Q: What does ML-r2SCAN with HSE06 band edges give for interstitial O in CsSrBiO3 (P213) (in the growth that favours it most) (remark: further charges may be stable)?
A: The midgap formation energy is 1.04 eV.

Q: What does ML-r2SCAN+rVV10 with HSE06 band edges give for a Li$_{Mg}$ center in SrMg$_2$Bi$_2$ (P$\bar{3}$m1) (in the growth that favours it most) (remark: further charges may be stable)?
A: The midgap formation energy is -0.09 eV.

Q: What does ML-r2SCAN+rVV10 with HSE06 band edges give for a F$_{S}$ center in bismuth sulphide (Pnma) (in the growth that favours it most) (remark: further charges may be stable)?
A: The midgap formation energy is -0.06 eV.

Task: estimate the ML-r2SCAN with HSE06 band edges result for a Mg$_{Li}$ center in Li$_7$TaO$_6$ (R3) (in the growth that favours it most) (remark: further charges may be stable).
Answer: midgap formation energy -0.51 eV

Q: What does ML-r2SCAN+rVV10 with HSE06 band edges give for interstitial Br in Rb3OBr (Pm-3m) (in the growth that favours it most) (remark: further charges may be stable)?
A: The midgap formation energy is 1.83 eV.

Q: What does ML-r2SCAN with HSE06 band edges give for a V$_{Ba}$ center in double perovskite barium lutetium tantalate (in the growth that favours it most) (remark: further charges may be stable)?
A: The midgap formation energy is -0.09 eV.

Q: What does ML-r2SCAN+rVV10 with HSE06 band edges give for Hg vacancy in Ba2HgTe3 (Pnma) (in the growth that favours it most) (remark: further charges may be stable)?
A: The midgap formation energy is 0.67 eV.

Q: What does ML-r2SCAN with HSE06 band edges give for a La$_{Ba}$ center in Ba$_4$GeN$_4$ (P4$_2$/nmc) (in the growth that favours it most) (remark: further charges may be stable)?
A: The midgap formation energy is -0.43 eV.

Task: estimate the ML-r2SCAN+rVV10 with HSE06 band edges result for a P$_{i}$ center in Sr$_4$P$_2$O (I4/mmm) (in the growth that favours it most) (remark: further charges may be stable).
Answer: midgap formation energy 1.38 eV

Task: estimate the ML-r2SCAN with HSE06 band edges result for a Pr$_{Er}$ center in ErMoO$_4$Br (C2/m) (in the growth that favours it most) (remark: further charges may be stable).
Answer: midgap formation energy 0.34 eV

Q: What does ML-r2SCAN with HSE06 band edges give for a Si$_{P}$ center in Ga$_2$AsP (R3m) (in the growth that favours it most) (remark: further charges may be stable)?
A: The midgap formation energy is 0.13 eV.

Task: estimate the ML-r2SCAN with HSE06 band edges result for a V$_{Te}$ center in NaGa$_7$Te$_3$S$_8$ (R3) (in the growth that favours it most) (remark: further charges may be stable).
Answer: midgap formation energy 1.81 eV

Q: What does an ML model of the study of a defect (r2SCAN, against HSE06's band edges) give for an O$_{i}$ center in LiBaMgAlSiN$_4$ (P4$_2$) (remark: further charges may be stable)?
A: The defect formation energy at mid-gap under the most favorable growth conditions is 3.65 eV.

Q: What does ML-r2SCAN with HSE06 band edges give for a Ga$_{Ca}$ center in Ba$_2$CaGa$_2$As$_4$ (C2/m) (in the growth that favours it most) (remark: further charges may be stable)?
A: The midgap formation energy is 0.95 eV.

Q: What does ML-r2SCAN with HSE06 band edges give for a C$_{As}$ center in zinc silicon diarsenide (I$\bar{4}$2d) (in the growth that favours it most) (remark: further charges may be stable)?
A: The midgap formation energy is 1.60 eV.

Task: estimate the ML-r2SCAN with HSE06 band edges result for a N$_{O}$ center in Sr$_6$ZrO$_8$ (Fm$\bar{3}$m) (in the growth that favours it most) (remark: further charges may be stable).
Answer: midgap formation energy 1.77 eV

Q: What does ML-r2SCAN with HSE06 band edges give for a H$_{i}$ center in palladium monosulfide (P4$_2$/mmc) (in the growth that favours it most) (remark: further charges may be stable)?
A: The midgap formation energy is 0.45 eV.

Task: estimate the ML-r2SCAN with HSE06 band edges result for a S$_{i}$ center in ThPbS$_4$ (P4/nmm) (in the growth that favours it most) (remark: further charges may be stable).
Answer: midgap formation energy 0.89 eV

Task: estimate the ML-r2SCAN with HSE06 band edges result for S vacancy in PbZn2SnS4 (P3121) (in the growth that favours it most) (remark: further charges may be stable).
Answer: midgap formation energy 1.65 eV

Q: What does ML-r2SCAN+rVV10 with HSE06 band edges give for a Li$_{Be}$ center in BeZnSe$_2$ (P31m) (in the growth that favours it most) (remark: further charges may be stable)?
A: The midgap formation energy is -0.49 eV.

Q: What does an ML model of the study of a defect (r2SCAN+rVV10, against HSE06's band edges, with one trapped carrier's self-interaction removed) give for a Mg$_{i}$ center in PbZrO$_4$ (P2/c) (remark: further charges may be stable)?
A: The defect formation energy at mid-gap under the most favorable growth conditions is 0.54 eV.

Task: estimate the ML-r2SCAN+rVV10 with HSE06 band edges result for a Mg$_{Ga}$ center in InGaAlSb$_3$ (Imm2) (in the growth that favours it most) (remark: further charges may be stable).
Answer: midgap formation energy 0.20 eV

Task: estimate the ML-r2SCAN+rVV10 with HSE06 band edges result for Mg vacancy in MgCdS2 (I-42d) (in the growth that favours it most) (remark: further charges may be stable).
Answer: midgap formation energy 2.21 eV

Task: estimate the ML-r2SCAN with HSE06 band edges result for Sb on Ag's site in Ag2AuSbS4 (Pmn21) (in the growth that favours it most) (remark: further charges may be stable).
Answer: midgap formation energy 1.41 eV

Q: What does ML-r2SCAN with HSE06 band edges give for a V$_{Mg}$ center in Mg$_3$ZnS$_4$ (P$\bar{4}$3m) (in the growth that favours it most) (remark: further charges may be stable)?
A: The midgap formation energy is 1.94 eV.

Task: estimate the ML model of the study of a defect (r2SCAN+rVV10, against HSE06's band edges) result for a H$_{i}$ center in Ag$_2$SiTe$_3$ (Cc) (remark: further charges may be stable).
Answer: defect formation energy at mid-gap under the most favorable growth conditions 1.17 eV

Q: What does an ML model of the study of a defect (r2SCAN, against HSE06's band edges, with one trapped carrier's self-interaction removed) give for Ca on Sc's site in Sc2Sn2O7 (C2/m) (remark: further charges may be stable)?
A: The defect formation energy at mid-gap under the most favorable growth conditions is 0.97 eV.

Task: estimate the ML model of the study of a defect (r2SCAN, against HSE06's band edges) result for a Si$_{Al}$ center in GaAl$_7$Sb$_8$ (P3m1) (remark: further charges may be stable).
Answer: defect formation energy at mid-gap under the most favorable growth conditions 0.74 eV

Task: estimate the ML-r2SCAN with HSE06 band edges result for a H$_{i}$ center in magnesium aluminium oxide (Pnma) (in the growth that favours it most) (remark: further charges may be stable).
Answer: midgap formation energy 2.17 eV

Q: What does ML-r2SCAN with HSE06 band edges give for a F$_{O}$ center in monoclinic monocalcium gallate (in the growth that favours it most) (remark: further charges may be stable)?
A: The midgap formation energy is 0.07 eV.

Task: estimate the ML-r2SCAN with HSE06 band edges result for interstitial O in MgCO3 (R-3c) (in the growth that favours it most) (remark: further charges may be stable).
Answer: midgap formation energy 4.08 eV